Task: estimate the ML-r2SCAN+rVV10 result for non-crystalline Nb-Bi-O (cation ratio Nb:Bi = 85:15) (remark: a learned potential made the glass).
Answer: ρ 4.82 g/cc

Task: estimate the ML-r2SCAN+rVV10 result for amorphous Zr56Sr44 oxide (remark: a learned potential made the glass).
Answer: ρ 4.90 g/cc

Task: estimate the ML-r²SCAN result for amorphous Co60Si17B18Te5 (remark: a learned potential made the glass).
Answer: ρ 7.48 g/cc

Task: estimate the ML-r2SCAN+rVV10 result for non-crystalline zinc germanium tungsten oxide (Zn0.61Ge0.21W0.18O1.57) (remark: a learned potential made the glass).
Answer: ρ 5.64 g/cc